These calculated values have been blurred a little, so none is exact

monoclinic ZrO2, complex formed by hafnium substituting for zirconium and a zirconium vacancy defect; approximate DFT-HSE06 (remark: Hf_Zr–v_Zr can rearrange into a lower defect; v_Zr can rearrange into a lower defect); binding energy (positive if they attract) (Fermi level at the conduction band's bottom): -0.14 eV